- non-crystalline arsenic-sulfur (33 at.% As and 67 at.% S): an ML model of a learned potential ρ_mass 2.79 g cm⁻³
- non-crystalline Al21.1Si11.7Y4.9O62.3: an ML model of a learned potential ρ_mass 3.01 g cm⁻³
- non-crystalline Te28.6Al4.3La2.9O56.5N7.7: an ML model of a learned potential ρ_mass 4.68 g cm⁻³
- non-crystalline arsenic-antimony-selenium (42 at.% As, 26 at.% Sb and 32 at.% Se): an ML model of a learned potential ρ_mass 5.02 g cm⁻³